# Output of a DFT surrogate for known or invented materials

* HoAlS3 (Pnma), at 300 K: ML-DFT-r2SCAN median speed (heat carriers) 2.55 km/s
* orthorhombic MgBaSO (Pna21), 300 K: ML-DFT-r2SCAN median speed (heat carriers) 2.41 km/s
* SrNbFe2O7 (P21/m), at 300 K: ML-r2SCAN+U median speed (heat carriers) 3.17 km/s
* triclinic SnSc2ZrO7 (P-1), 300 K: ML-DFT-r2SCAN median speed (heat carriers) 3.74 km/s